Calculated results with some random noise added

| Crystal | Symmetry | Case | Functional | Remark | Result |
|---|---|---|---|---|---|
| β-Si3N4 | - | nearest-neighbour pair of a vacancy on the N sublattice and substitutional O on the N site | approximate HSE06 | the host may rearrange around O_N(0) | binding energy associated with O_N(0) + v_N(-1) → O_N–v_N(-1) 2.07 eV |
| silicon | - | Se on Si's site next to interstitial F | approximate HSE06 | - | binding energy for Se_Si(+1) + F_i(-1) → Se_Si–F_i(0) 1.1 eV |
| Au | - | Ge on Au moving with a neighbouring V_Au, fcc | approximate r2SCAN | - | energy barrier for diffusion (excluding formation) (in all three dimensions) 0.03 eV |
| bulk hexagonal BN | - | B on N's site | approximate HSE06 | - | position of the 0/-1 level above the VBM 4.01 eV |
| bixbyite Sc2O3 | - | N_O-Si_Sc complex | approximate HSE06 | - | energy lowering upon pairing, N_O(+2) + Si_Sc(+1) → N_O–Si_Sc(+3) 0.88 eV |
| HfZrO4 | Pc | Al_Hf-V_O complex, an ordered alloy | approximate HSE06 | - | fixed-charge binding energy for Al_Hf(-1) + v_O(+1) → Al_Hf–v_O(0) 1.16 eV |
| rutile GeO2 | - | N_O-Si_Ge pair | approximate HSE06 | - | binding energy of the 0 complex 0.13 eV |
| zinc-blende ZnTe | - | N on Te's site next to P on Te's site | approximate HSE06 | the host may rearrange around N_Te–P_Te(+2) | position of the +2/-2 level above the VBM -0.07 eV |
| wurtzite BeO | P63mc | complex of a single Be vacancy and a single H interstitial at nearest-neighbour separation | approximate HSE06 | - | binding energy in the neutral charge state 7.69 eV |
| monoclinic ZrO2 | - | Ca at a site normally held by Zr in the first coordination shell of the Ta-on-Zr substitution | approximate HSE06 | - | -1/-2 level relative to the VBM 5.07 eV |
| germanium | - | V_Ge vacancy beside N at a Ge site | approximate HSE06 | - | complex binding energy for total charge -1 1.82 eV |
| HfO2 | Pca21 | Sr migration by the vacancy mechanism, polar orthorhombic, on Hf's site, paired with a vacancy of Hf, charge -6 | approximate r2SCAN | - | energy barrier for diffusion (excluding formation) (along [0 0 1]) 2.73 eV |
| α-quartz SiO2 | P3221 | C on O's site next to interstitial H | approximate HSE06 | the host may rearrange around C_O–H_i(-3); C_O–H_i(-3) may not be converged; at or just beyond a band edge in HSE06 | position of the -1/-3 level above the VBM 8.77 eV |
| ZnSe | - | interstitial H in charge state -1, zinc-blende | approximate r2SCAN | - | migration barrier (in all three dimensions) 1.65 eV |
| TiO2 | - | Al_i(+3), rutile | approximate r2SCAN | - | migration energy (along [0 0 1]) 0.13 eV |
| wurtzite AlN | P63mc | Zr on Al's site next to a vacancy of N | approximate HSE06 | - | thermodynamic charge transition level (0/-1) from the valence band 4.25 eV |
| GaP | F-43m | Pd_i carrying total charge 0, zinc-blende | approximate r2SCAN | - | long-range migration barrier (in all three dimensions) 0.59 eV |
| alpha-Al2O3 | R-3c | substitutional calcium on the aluminum sublattice next to silicon replacing an aluminum atom | approximate HSE06 | - | binding energy (positive if they attract) (Ca_Al(0) + Si_Al(+1) → Ca_Al–Si_Al(+1)) 0.46 eV |
| In0.5Ga0.5As, with In and Ga in alternate (001) planes (the real alloy is mostly random) | - | 0 state of interstitial Pt atoms | approximate r2SCAN | - | migration enthalpy (in all three dimensions) 0.73 eV |
| wurtzite GaN | P63mc | C occupying one N site paired with a single C atom replacing N at nearest-neighbour distance | approximate HSE06 | - | transition level above valence band (-1/-2) 2.07 eV |
| 4H-SiC | - | Ga-on-Si substitution adjacent to the F_i defect | approximate HSE06 | - | pair binding energy (Ga_Si(-1) + F_i(+1) → Ga_Si–F_i(0)) 0.53 eV |
| zinc-blende GaAs | - | mobile interstitial Al in charge state +1 | approximate r2SCAN | - | migration barrier (in all three dimensions) 1.16 eV |
| β-Ga2O3 | - | substitutional nitrogen on the oxygen sublattice paired with nitrogen replacing an oxygen atom | approximate HSE06 | - | transition level above valence band (0/-2) 3.94 eV |
| zinc-blende ZnS | - | interstitial Sb atom [-1] | approximate r2SCAN | In r2SCAN a form with the displaced host atom further from the guest, or the host further rearranged, lies up to 0.2 eV below the lowest compact form | kinetic barrier to long-range diffusion (in all three dimensions) 0.57 eV |
| InP | - | Fe substituting In and migrating via a In vacancy in the -3 charge state, zinc-blende, unpaired electrons: 5 | approximate HSE06 | - | migration barrier (in all three dimensions) 1.83 eV |
| CaF2 | Fm-3m | Be(Ca) diffusing via V(Ca) in charge state -2, fluorite-type | approximate r2SCAN | - | activation energy for migration (in all three dimensions) 1.77 eV |
| bulk 2H-WSe2 | - | nearest-neighbor pair of P on the Se site and Cl at a Se site | approximate HSE06 | - | binding energy of the neutral pair 1.23 eV |
| zinc-blende CdTe | - | Cl-on-Te substitution in the first coordination shell of Ag on the Cd sublattice | approximate HSE06 | - | binding energy (positive if they attract) (Fermi level at mid-gap) 0.48 eV |
| C | Fd-3m | aluminum at a carbon site next to nitrogen replacing a carbon atom | approximate HSE06 | - | position of the 0/-1 level above the VBM 4.56 eV |
| hexagonal La2O3 | P-3m1 | O_i interstitial beside a Ge_La substitution | approximate HSE06 | - | binding energy of the neutral pair 1.93 eV |
| bixbyite In2O3 | - | substitutional Ti on the In site adjacent to a vacant In site | approximate HSE06 | the host may rearrange around Ti_In–v_In(+2); the host may rearrange around v_In(+1) | stabilization energy of the pair in Ti_In(+1) + v_In(+1) → Ti_In–v_In(+2) 0.02 eV |
| wurtzite ZnO | - | F_i [-1] | approximate HSE06 | - | migration barrier (within the (0 0 1) plane) 0.5 eV |